# Machine-learning estimates (not first-principles results)

crystal, symmetry, case, method, remark, result
Li4MnAlO6, "C2, #5", "neutral vacant O site, O-rich", ML-r²SCAN+U, -, ΔE_f 0.35 eV
Pd6ZnSb, P4/mmm, -, ML-r2SCAN, -, free-carrier plasma frequency 3.82 eV
BaSi(PO4)2, C2/m, "Pr on Ba's site, in the growth that favours it most", ML-r²SCAN with HSE06 band edges, further charges may be stable, E_form (E_F at midgap) 1.48 eV
La2Sn3, "P-1, #2", -, ML-r2SCAN, -, bulk modulus K 55 GPa
(0001)-oriented TaVGeO6 surface, "P-31c, #163", -, ML-r2SCAN, -, surface energy γ 1.04 J m⁻²
MgS/Cd0.3125Mg0.6875S on ZnSe(001), -, -, ML-HSE06+SOC, this method failed a lab check, valence-band edge of the first layer above that of the second layer -0.42 eV
"GaF3(11-20) (R-3c)/ThS2(001) (Pnma) heterostructure, fit 2", -, -, ML-r²SCAN+rVV10 with HSE06 band edges, -, valence-band edge of the film above that of the substrate -5.58 eV
MgCdSn, C2/m, -, ML-r2SCAN, without LO-TO splitting, top zone-centre optical mode 208 1/cm
SrCl2F8, I41/amd, -, ML-r²SCAN+rVV10, -, bulk modulus K 32.8 GPa
La4Cu10PdPt, "Pmm2, #25", -, ML-r2SCAN, -, intrinsic resistivity at 300 K 36.2 micro-ohm cm
CoSi2(110) contact to monolayer antimonene, -, -, ML-r²SCAN+rVV10 with HSE06 band edges, this method failed a lab check, φ_Bn 0.84 eV
In0.0625Al0.1875Ga0.75As/Si0.875Ge0.125 on Ge(110), -, -, ML-HSE06+SOC, this method failed a lab check, conduction-band edge of the second layer above that of the first layer -0.43 eV